| Formula | Method | Remark | Ideal work of separation [J m-2] |
|---|---|---|---|
| film of RbLaO₂(10-14) [R-3m] on AuZn(100) [Pm-3m] | ML-r2SCAN+rVV10 | this method failed a lab check | 1.27 |